Estimates for ideal, clean interfaces

BaO (100) [Fm-3m]/Na<sub>3</sub>OCl (100) [Pm-3m] stack / ML-estimated r2SCAN+rVV10 / separation work: 0.68 J m⁻²
P21/c Sr2B2O5(101) on P-31m BaSb2O6(10-11) / ML-estimated r2SCAN+rVV10 / separation work: 0.93 J m⁻²
MgPSe<sub>3</sub> (0001) [R-3]/MgI<sub>2</sub> (0001) [P-3m1] stack / ML-estimated r2SCAN+rVV10 / separation work: 0.18 J m⁻²
P4/mmm PdHg(101) on R-3m NaYS2(0001) / ML-estimated r2SCAN+rVV10 (remark: this method failed a lab check: work of separation) / separation work: 0.44 J m⁻²
Ni<sub>2</sub>Ge (100) [Pnma]/TmMg (110) [Pm-3m] stack / ML-estimated r2SCAN+rVV10 / separation work: 3.28 J m⁻²
Ru<sub>2</sub>B<sub>3</sub> (10-11) [P6<sub>3</sub>/mmc]/Tl (10-10) [P6<sub>3</sub>/mmc] stack / ML-estimated r2SCAN+rVV10 / separation work: 1.75 J m⁻²
P21 HfZrO4(001) [ferroelectric hafnia (100)] on Pmc21 ScAlN2(010) [wurtzite (10-10)] / ML-estimated r2SCAN+rVV10 / separation work: 2.11 J m⁻²
Cmcm SrSn(010) on P63/mmc Tm(10-10) / ML-estimated r2SCAN+rVV10 / separation work: 1.18 J m⁻²
Immm CsO(011) on I-42d ZnGeP2(101) / ML-estimated r2SCAN+rVV10 / separation work: 0.53 J m⁻²
NiAl (110) on a Ta-terminated TaN (0001) (ε-TaN structure) substrate / ML-estimated r2SCAN+rVV10 (remark: this method has passed no lab check, and failed one on pairs that react) / ideal work of separation (W<sub>sep</sub>): 4.99 J m⁻²
SnO<sub>2</sub> (110) [P4<sub>2</sub>/mnm]/ZrGeO<sub>4</sub> (112) [I4<sub>1</sub>/a] stack / ML-estimated r2SCAN+rVV10 / separation work: 1.29 J m⁻²
P4132 Nb3Al2C(110) on R3m BaTiO3(11-20) / ML-estimated r2SCAN+rVV10 (remark: this method failed a lab check: work of separation) / separation work: 1.99 J m⁻²
Sn (100) [I4<sub>1</sub>/amd]/CsS (011) [Immm] stack / ML-estimated r2SCAN+rVV10 (remark: this method failed a lab check: work of separation) / separation work: 0.28 J m⁻²
In<sub>2</sub>S<sub>3</sub> (001) [I4<sub>1</sub>/amd]/BaMoO<sub>4</sub> (001) [I4<sub>1</sub>/a] stack / ML-estimated r2SCAN+rVV10 / separation work: 0.64 J m⁻²
VN (100) [Fm-3m]/Pt<sub>3</sub>Si (110) [C2/m] stack / ML-estimated r2SCAN+rVV10 / separation work: 1.95 J m⁻²
Pm-3m YAg(110) on Pa-3 PdAs2(110) / ML-estimated r2SCAN+rVV10 / separation work: 2.7 J m⁻²
Mg<sub>3</sub>Sb<sub>2</sub> (10-11) [P-3m1]/LaOF (101) [P4/nmm] stack / ML-estimated r2SCAN+rVV10 / separation work: 0.77 J m⁻²
SrGa<sub>4</sub> (112) [I4/mmm]/YSi<sub>2</sub> (10-10) [P6/mmm] stack / ML-estimated r2SCAN+rVV10 / separation work: 1.47 J m⁻²
NiAl (110) [Pm-3m]/UO<sub>3</sub> (110) [Pm-3m] stack / ML-estimated r2SCAN+rVV10 (remark: this method failed a lab check: work of separation) / separation work: 1.65 J m⁻²
Ti<sub>3</sub>Al (10-10) [P6<sub>3</sub>/mmc]/MoP (10-10) [P-6m2] stack / ML-estimated r2SCAN+rVV10 / separation work: 4.28 J m⁻²
Zr<sub>2</sub>Ni (211) [I4/mcm]/KNdTe<sub>2</sub> (10-14) [R-3m] stack / ML-estimated r2SCAN+rVV10 (remark: this method failed a lab check: work of separation) / separation work: 1.43 J m⁻²
P42/mnm Ti2N(110) on C2/m TaSb2(10-1) / ML-estimated r2SCAN+rVV10 / separation work: 2.96 J m⁻²
InGaSb<sub>2</sub> (001) [P-4m2] [zincblende (100)]/PrBr<sub>3</sub> (11-20) [P6<sub>3</sub>/m] stack / ML-estimated r2SCAN+rVV10 / separation work: 0.19 J m⁻²
RbCaF<sub>3</sub> (110) [Pm-3m]/CaF<sub>2</sub> (110) [Fm-3m] stack / ML-estimated r2SCAN+rVV10 / separation work: 0.78 J m⁻²